| Crystal | Symmetry | Theory | Estimated bandgap [eV] |
|---|---|---|---|
| Ca6Si6AgGe3Pt2 | Fmmm | ML-r2SCAN | 0.00 |
| BaRhNi₆ | No. 191 | ML-r2SCAN | 0.00 |